Surrogate-model predictions

crystal; functional; work of separation [J/m²]
Pca21 CoAsS(010) on P21/c Ca3WO6(001); ML-estimated r2SCAN+rVV10; 1.03